Estimated by a model fitted to DFT

| Formula | Space group | System | Theory | Association energy for Cl$_\text{C}$′ + Na$_\text{i}^{•}$ + e⁻ → (Cl$_\text{C}$–Na$_\text{i}$)′ (> 0 is attractive) [eV] |
|---|---|---|---|---|
| 4H-SiC | P63mc | Cl on C's site next to interstitial Na | surrogate hybrid DFT (HSE06) | 1.15 |